Machine-learning estimates, not calculations

At the ML-HSE06 level, the fluorine–nitrogen complex (F_i–N_i) in monoclinic ZrO2 shows a binding energy of the complex (energy released on pairing) for E_F at the CBM of -0.08 eV.
At the ML-estimated HSE06 level, the phosphorus–zinc complex (P_Ge–Zn_Ge) in Ge shows a binding energy of the complex (energy released on pairing) for (P_Ge–Zn_Ge)^- from P_Ge^+ + Zn_Ge^2- of 0.9 eV.